# Estimates from a network trained on simulations for known or invented materials

[ML-r2SCAN meta-GGA] LiSr2ReH6 in P-3m1: electron effective mass = 1.07 mₑ
[ML-r2SCAN meta-GGA] scheelite-type potassium perrhenate: electron effective mass = 3.3 mₑ
[ML-r2SCAN+rVV10] C8H10ClN3O in P-1: electron effective mass = 5.9 mₑ
[ML-r2SCAN meta-GGA] Ni2In-type strontium hydride: electron effective mass = 0.53 mₑ
[ML-r2SCAN+U] PrYCo2O6 in P21/c: electron effective mass = 1.42 mₑ
[ML-r2SCAN+rVV10] Po2H6C10O in I-42m: electron effective mass = 0.83 mₑ
[ML-r2SCAN+rVV10] K2Mg3Br8 in C2/m: electron effective mass = 0.35 mₑ
[ML-r2SCAN meta-GGA] Sc2S2Se in I4/mmm: electron effective mass = 0.52 mₑ